- RbLi5Nb6O12 [P-3, #147]: ML-DFT (r2SCAN) mh 1.09 mₑ
- NaGa4Al7O16 [P63/mmc, #194]: ML-DFT (r2SCAN) mh 3.11 mₑ
- NaCa4(BO3)3 [Cmc21, #36]: ML-DFT (r2SCAN) mh 6.5 mₑ
- Rb4TlF5 [Ama2, #40]: ML-DFT (r2SCAN) mh 2.27 mₑ
- SrAcFeTaO6 [Pc, #7]: ML-r2SCAN+U mh 14.2 mₑ
- Tl3Ni4InO14 [R-3m, #166]: ML-r2SCAN+U mh 3.10 mₑ
- C12H15NO2 [P21]: ML-r2SCAN+rVV10 mh 9.7 mₑ
- Mg5V2Ni2O14 [C2/m]: ML-DFT (r2SCAN) mh 5.3 mₑ
- MnBi10H6Pd2N2Cl14 [P21/c]: ML-r2SCAN+rVV10 mh 2.99 mₑ
- Cs2ThSn2Br14 [Fm-3m, #225]: ML-r2SCAN+rVV10 mh 2.38 mₑ
- Na5Mg3NpCd12S20 [C2/m, #12]: ML-DFT (r2SCAN) mh 4.4 mₑ
- SrCa3Al2Fe2O10 [Ima2]: ML-r2SCAN+U mh 1.17 mₑ
- ThGe2O6 [C2/c, #15]: ML-DFT (r2SCAN) mh 3.7 mₑ
- Cd3SiP2S2 [P-4m2, #115]: ML-r2SCAN+rVV10 mh 0.61 mₑ
- La2W3O12 (lanthanum(III) tungstate) [Pbcn, #60]: ML-DFT (r2SCAN) mh 11.4 mₑ
- C12H14AgN7O3 [P1, #1]: ML-r2SCAN+rVV10 mh 8.0 mₑ
- C3H7FeClO7 [P212121, #19]: ML-r2SCAN+U+rVV10 mh 28.4 mₑ
- C12H10FeN6O3 [P-1]: ML-r2SCAN+rVV10 mh 11.8 mₑ
- KUCl5 [C2/c]: ML-r2SCAN+U+rVV10 mh 23.4 mₑ
- ThGeS4 [I41/a]: ML-r2SCAN+rVV10 mh 1.21 mₑ
- La2ZnTiO6 [Pm]: ML-DFT (r2SCAN) mh 1.58 mₑ
- LaAgSn2Se4 [P2/m, #10]: ML-r2SCAN+rVV10 mh 0.305 mₑ
- Gd17Al4Ge9N33 [F-43m, #216]: ML-DFT (r2SCAN) mh 1.86 mₑ
- ZrTiPd2Sn2 [Pm, #6]: ML-DFT (r2SCAN) mh 1.11 mₑ
- NaV2(PO4)3 [P21/c, #14]: ML-r2SCAN+U mh 12.7 mₑ
- Li4Nd3Tm3Zr2Se15 [C2, #5]: ML-DFT (r2SCAN) mh 0.73 mₑ
- Be2SnSiN4 [Pc, #7]: ML-DFT (r2SCAN) mh 1.24 mₑ
- Ag5AuF8 [I-4]: ML-DFT (r2SCAN) mh 6.4 mₑ
- K2Al2As2O7 [P-3m1, #164]: ML-DFT (r2SCAN) mh 6.7 mₑ
- Li2CeBr6 [P-31m]: ML-r2SCAN+rVV10 mh 2.36 mₑ
- Cu3B5O9 [P212121, #19]: ML-DFT (r2SCAN) mh 17.9 mₑ
- Tl2SrCl3F [Immm]: ML-r2SCAN+rVV10 mh 1.30 mₑ